Neural-network predictions for possibly hypothetical materials (not calculations):

- amorphous Si₀.₆₆Ga₀.₃₄Ox: ML-r2SCAN+rVV10 (remark: a learned potential made the glass) energy of formation ΔE_f -2.62 eV atom⁻¹
- amorphous Sr₀.₆₈Ti₀.₃₂Ox: ML-r2SCAN+rVV10 (remark: a learned potential made the glass) energy of formation ΔE_f -3.27 eV atom⁻¹
- amorphous Ca–W–Ge (56 at.% Ca, 16 at.% W and 28 at.% Ge): ML-r2SCAN (remark: a learned potential made the glass) energy of formation ΔE_f -0.06 eV atom⁻¹
- amorphous Si–N–O (53 at.% Si, 40 at.% N and 7 at.% O, density 2.552 g/cm³): ML-r2SCAN+rVV10 (remark: a learned potential made the glass) energy of formation ΔE_f -0.94 eV atom⁻¹
- amorphous Mo–Al–N (71 at.% Mo, 22 at.% Al and 7 at.% N): ML-r2SCAN (remark: a learned potential made the glass) energy of formation ΔE_f 0.05 eV atom⁻¹
- amorphous W₀.₆₁Sn₀.₂Ge₀.₁₉Ox: ML-r2SCAN+rVV10 (remark: a learned potential made the glass) energy of formation ΔE_f -2.04 eV atom⁻¹
- amorphous aluminum silicon oxynitride (Al₀.₆₈Si₀.₃₂O₁.₀₆₈N₀.₃₉₅): ML-r2SCAN+rVV10 (remark: a learned potential made the glass) energy of formation ΔE_f -2.57 eV atom⁻¹
- amorphous Ni–W–B (31 at.% Ni, 18 at.% W and 51 at.% B): ML-r2SCAN (remark: a learned potential made the glass) energy of formation ΔE_f -0.06 eV atom⁻¹